Estimates for ideal, clean interfaces

Formula, Method, Remark, Work of separation [J/m²]
P6_3/mmc InSe(0001) with a P6/mmm ThNi2(10-11) overlayer, surrogate r2SCAN+rVV10, this method failed a lab check: work of separation, 1.13
Fm-3m Pt(100) with a Fm-3m Ir(110) overlayer, surrogate r2SCAN+rVV10, -, 4.73
Fm-3m Co2FeGa(111) on I4/mcm Zr2Ni(211), surrogate r2SCAN+rVV10, -, 4.63
Pmmn RuB2(100) with a Pm-3m YbHg(110) overlayer, surrogate r2SCAN+rVV10, -, 2.66
Pm-3n Mo3Ga(100) on Fm-3m CaO(100), surrogate r2SCAN+rVV10, this method failed a lab check: work of separation, 1.67
Fm-3m Ir(110) on C2/m Hf2Te(001), surrogate r2SCAN+rVV10, -, 3.47
I4/mmm Ba2PbO4(001) with a Cmce P(010) overlayer, surrogate r2SCAN+rVV10, -, 0.6
Fd-3m YRh2(111) on P6/mmm NbB2(0001), surrogate r2SCAN+rVV10, -, 4.88
I-42d MgGeP2(110) with a P-3m1 TiTe2(0001) overlayer, surrogate r2SCAN+rVV10, this method failed a lab check: work of separation, 0.26
P2_1/m ZrSe3(001) with a Fm-3m Li2Se(111) overlayer, surrogate r2SCAN+rVV10, -, 0.32
Fm-3m YP(100) with a P6_3/mmc PtSb(10-11) overlayer, surrogate r2SCAN+rVV10, -, 1.74
Pa-3 PtAs2(100) with an Im-3m Fe(100) overlayer, surrogate r2SCAN+rVV10, this method failed a lab check: work of separation, 2.58
Pm-3n Mo3Si(100) on P213 RuSi(100), surrogate r2SCAN+rVV10, this method failed a lab check: work of separation, 4.9
P4_2/nmc HfO2(100) with a F-43m SiC(110) overlayer, surrogate r2SCAN+rVV10, -, 2.22
P6/mmm YGa2(10-11) with a P4/mmm BaNb4O6(001) overlayer, surrogate r2SCAN+rVV10, -, 1.5
Pca2_1 ZrO2(100) with a Fm-3m Cs2SnCl6(100) overlayer, surrogate r2SCAN+rVV10, -, 0.29
Fm-3m HoN(100) with a Pnma CoB(210) overlayer, surrogate r2SCAN+rVV10, this method failed a lab check: work of separation, 2.07
I4/mmm In(101) on Fd-3m SrPd2(100), surrogate r2SCAN+rVV10, -, 2.22
P-3m1 SrMg2N2(10-11) with a P6/mmm BaAg5(10-10) overlayer, surrogate r2SCAN+rVV10, this method failed a lab check: work of separation, 1.2
Fm-3m Co(111) with a Fm-3m Pd(110) overlayer, surrogate r2SCAN+rVV10, -, 3.48
Fm-3m CdF2(111) with a P4/mmm PdHg(111) overlayer, surrogate r2SCAN+rVV10, this method failed a lab check: work of separation, 0.6
Cmce P(010) with an I4/mcm Hf2Si(001) overlayer, surrogate r2SCAN+rVV10, this method failed a lab check: work of separation, 3.17
Pt3Sn(111)–ScN(001) interface, surrogate r2SCAN+rVV10, this method failed its lab check, 1.55
R-3m Ca2AsI(0001) with a Cmmm BiTi8O7(010) overlayer, surrogate r2SCAN+rVV10, this method failed a lab check: work of separation, 0.39